Learned estimates of DFT results for materials that may not exist.

formula & symmetry & case & theory & remark & result \\
\hline
As4 Sc1 Si6 Y1 & Cmcm & - & ML-r2SCAN & - & formation energy per atom -0.4 eV atom⁻¹ \\
Bi3 O32 Sb5 Ta2 V6 & Pna2$_{1}$ & - & ML-r2SCAN & - & effective hole mass 10 m0 \\
interface of β-Al$_{1.25}$In$_{0.5}$Ga$_{0.25}$O$_{3}$ with β-Ga$_{1.25}$Al$_{0.75}$O$_{3}$, pseudomorphic on β-Al$_{0.5}$Ga$_{1.5}$O$_{3}$($\bar{2}$01) & - & - & an ML model of a dielectric-dependent hybrid with spin–orbit coupling & this method failed a lab check & conduction band offset (second layer relative to the first layer) 0.0 eV \\
tetragonal AlInAs$_{2}$(001) [zincblende (100)]/cubic SrTiO$_{3}$(110) heterostructure, lattice match 3 & - & - & ML-r²SCAN+rVV10 with HSE06 band edges & - & valence band offset (film relative to the substrate) 2.9 eV \\
In2 La1 Pt4 Sc1 & P$\bar{6}$m2 & - & ML-r2SCAN & - & formation energy per atom -1.0 eV atom⁻¹ \\
MoIr3 on AlSb(001) & - & - & ML-r²SCAN with HSE06 band edges & this method failed a lab check & Schottky barrier Φ$_{n}$ 1.1 eV \\
amorphous Si0.7Ca0.3O1.7 on 4H-SiC & - & - & ML-r²SCAN with hybrid band edges & a learned potential made the glass; this method failed a lab check & conduction band offset (insulator relative to the semiconductor) 2.3 eV \\
Ba2 Nb1 O6 Sc1 & Fm$\bar{3}$m & point defect Cr$_{Nb}$ & ML-r²SCAN with HSE06 band edges & further charges may be stable & (0/1+) thermodynamic transition level above the valence band edge 1.2 eV \\
Fe4 Nb2 Os6 P6 Th3 (100) & P4/nmm & - & ML-r²SCAN+rVV10 & - & E$_{vac}$ − E$_{F}$ 4.1 eV \\
BaIBr & Pnma & - & ML-r²SCAN+rVV10 & - & shear modulus G 13 GPa \\
Al1 Cr1 Mg1 S4 & Imma & - & ML-r²SCAN and PBEsol+U & - & high-frequency dielectric constant ε$_{∞}$ 7.0 \\
Pt(001)–N-terminated Ta$_{2}$N($\bar{1}$2$\bar{1}$1) (ε-Fe2N structure) interface & - & - & ML-r²SCAN+rVV10 & this method failed a lab check & work of separation 4.6 J m-2 \\
germanium diselenide (GeSe$_{2}$) & I$\bar{4}$2d & point defect As$_{Se}$ & ML-r²SCAN+rVV10 with HSE06 band edges & further charges may be stable & (1-/0) thermodynamic transition level above the valence band edge 1.3 eV \\
Ir2 O7 W1 (111) & Pmmm & - & ML-r²SCAN+rVV10 & - & E$_{vac}$ − E$_{F}$ 6.0 eV \\
body-centered cubic Ta(100) contact on rhombohedral RbNdS$_{2}$(0001) & - & - & ML-r²SCAN+rVV10 with HSE06 band edges & this method failed a lab check; 4f levels left out & Schottky barrier Φ$_{n}$ 2.8 eV \\
MgMoSb & F-43m & neutral Mo vacancy, Mo-rich & ML-r²SCAN+rVV10 & - & E$_{form}$ -0.2 eV \\